Predictions of a model fitted to DFT for materials that may not exist:

ML-r2SCAN run on SrAg2Ru2 (I4/mmm, no. 139), (001) surface plane finished: γ_surf = 0.77 J m-2
ML-r2SCAN run on Ba3CaGeN4 (Cc, no. 9), (310) surface plane finished: VBM depth below vacuum = 1.89 eV
ML-r2SCAN+rVV10 run on glassy Sb0.39Se0.33As0.16Te0.12 (remark: a learned potential made the glass) finished: formation energy per atom (E_form) = -0.05 eV per atom
ML-r2SCAN+rVV10 run on glassy W0.68In0.26Hf0.06O2.55 (remark: a learned potential made the glass) finished: Young's modulus = 46.1 GPa